Q: What does ML-r2SCAN meta-GGA give for La3NiSnS7 in P1?
A: The effective hole mass is 10 m_e.

Task: estimate the ML-r2SCAN meta-GGA result for Cd₂ZnMg₂TeS₄ in P1, triclinic.
Answer: effective hole mass 1.0 m_e

Q: What does ML-r2SCAN+rVV10 give for TiCu₂Cs₂Se₄ in P4₂/mcm, tetragonal?
A: The effective hole mass is 1.2 m_e.

Task: estimate the ML-r2SCAN+rVV10 result for C₅H₁₁Cl₂O₃Sn in P222₁, orthorhombic.
Answer: effective hole mass 8 m_e

Task: estimate the ML-r2SCAN meta-GGA result for K2ZnSiO4 in Pna21.
Answer: effective hole mass 9 m_e

Task: estimate the ML-r2SCAN+rVV10 result for H30C18Se5S5O6 in P-4.
Answer: effective hole mass 10 m_e

Q: What does ML-r2SCAN+U give for Fe₂LiKSi₄O₁₂ in C2/m, monoclinic?
A: The effective hole mass is 7 m_e.

Q: What does ML-r2SCAN meta-GGA give for C₂₂H₂₂N₆O₄ in P3, trigonal?
A: The effective hole mass is 9 m_e.